Estimates, from a fitted model

For each compound: ML-estimated rigidity [gigapascals]; ML-estimated melting point [K]; ML-estimated formation enthalpy per atom [eV atom⁻¹]; ML-estimated room-temperature thermal conductivity [W m⁻¹ K⁻¹]; ML-estimated bulk modulus K [GPa]
Cs6Br4O [R-3c] 6.8 829 -1.83 0.47 15
Fe3SbS7 32.3 1153 -0.43 3.4 52
Fe$_{7}$Cr$_{2}$SiC$_{4}$ 105 1587 -0.10 7.3 230
Sn$_{6}$Co$_{6}$Gd 70 1420 -0.24 11 130
Ba$_{2}$Tl$_{2}$B$_{4}$Cu$_{3}$O$_{14}$ 28.7 1391 -2.04 2.3 69
ScFe$_{2}$C 80 1732 -0.35 11 170
Mn$_{0.96}$Ni$_{0.04}$ [Im$\bar{3}$m] 75 1464 -0.05 6.1 130
AlBTa 138 2386 -0.52 36 210
FeWNi 115 1733 -0.01 22 250
K2AlNiF7 39.6 1314 -3.20 2.9 68
Ta$_{0.94}$Nb$_{0.06}$C$_{0.98}$ [Fm$\bar{3}$m] 221 4008 -0.74 49 340
Ti$_{2}$B 113 2205 -0.57 37 160
Pt$_{3}$Pd$_{4}$ 60 1807 -0.02 60 240
CeAl$_{0.39}$Ni$_{4.61}$ 63 1557 -0.36 13 150
Ni$_{4}$Sb$_{5.09}$Sn$_{6.91}$ 39.8 907 -0.22 31 80
Zn$_{3}$LaLi$_{3}$As$_{4}$ 42.4 1445 -0.74 2.4 57
Dy$_{2}$Ca$_{3}$Ge$_{3}$Se$_{12}$ 20.6 1234 -1.36 0.9 44
SnMn$_{3}$Al [Pm$\bar{3}$m] 52 1239 -0.16 5.8 90
Cr0.7W0.3 127 2367 0.05 58 230
Pb$_{3}$MgEu$_{3}$ 19.3 1161 -0.63 1.0 34
Sm$_{0.5}$Dy$_{0.5}$ 20.7 1379 -0.05 9 40
Ti$_{0.25}$Hf$_{0.75}$C$_{0.967}$ [Fm$\bar{3}$m] 188 3803 -1.05 33 240
AlMn$_{6}$SiN$_{4}$ 91 1659 -0.64 7.1 150
Tm$_{1.66}$Yb$_{0.34}$O$_{3}$ 73 2648 -3.97 5.1 150